Estimated by a model fitted to DFT

rhombohedral Bi2Se3(0001)/orthorhombic FeP2(001) interface | estimated r2SCAN+rVV10 | ideal work of separation 0.8 J/m2
monoclinic Cu6Sn5(001)/3C-Ag(100) interface | estimated r2SCAN+rVV10 | ideal work of separation 1.9 J/m2